Q: What does ML-r²SCAN with HSE06 band edges give for a CuGa2 contact on ZnTe(001) (remark: this method failed a lab check)?
A: The electron barrier is 1.09 eV.

Task: estimate the ML-r²SCAN with HSE06 band edges result for an YIn contact on ZnTe(001) (remark: this method failed a lab check).
Answer: electron barrier 0.72 eV